Surrogate-model predictions

According to ML-predicted DFT-r2SCAN, diffusion of the Sb_{Ti}-V_{Ti} complex in anatase TiO2 (#141) (3- charge state) has a migration barrier of 2.6 eV.